Rough figures, taken from calculations and perturbed at random

## monoclinic HfO2, nearest-neighbor Lu_Hf–S_O pair
approximate HSE results
remark: a level of Lu_Hf–S_O may be missing
transition level above valence band (+3/+1): 1.15 eV

## 3C-SiC (F-43m), N on C's site next to a vacancy of Si
approximate HSE results
remark: v_Si can rearrange into a lower defect
binding energy (positive if they attract) (N_C(+1) + v_Si(-1) → N_C–v_Si(0)): 1.44 eV

## α-quartz SiO2 (P3221), N on O's site next to interstitial Cu
approximate HSE results
binding energy (positive if they attract) (between neutral defects): 4.74 eV

## alpha-Al2O3 (R-3c), C on O's site next to Mg on Al's site
approximate HSE results
binding energy (positive if they attract) (C_O(+1) + Mg_Al(-1) → C_O–Mg_Al(0)): 0.52 eV